Crystal	Space group	Theory	Remark	Highest-frequency Γ mode without LO–TO splitting [1/cm]
Mo3Ge	P42/n	ML-DFT-r2SCAN	without LO-TO splitting	298
tetragonal Al4Cu4P2S9Se3	P4/mmm	ML-DFT-r2SCAN	without LO-TO splitting	552
orthorhombic Ga2O9Y4	Pbcn	ML-DFT-r2SCAN	without LO-TO splitting	778
hexagonal Fe2O12Ta3Tl3	P-62m	ML-r2SCANh	without LO-TO splitting	900
monoclinic CrCs2F6Na	C2/m	ML-r2SCAN+U	without LO-TO splitting	547
TmSc18BiIr3Pd21	P1	ML-DFT-r2SCAN	without LO-TO splitting	245
BaScGe	P4/nmm	ML-DFT-r2SCAN	without LO-TO splitting	238
Mn2MoO5	R-3	ML-r2SCAN+U	without LO-TO splitting	851
orthorhombic Al2O6SrTe	Aea2	ML-DFT-r2SCAN	without LO-TO splitting	892
tetragonal KLiS	P4/nmm	ML-DFT-r2SCAN	without LO-TO splitting	398
monoclinic Ca2ClNa2	C2/c	ML-DFT-r2SCAN	without LO-TO splitting	231
monoclinic Al9In9Mn4	Cm	ML-DFT-r2SCAN	without LO-TO splitting	336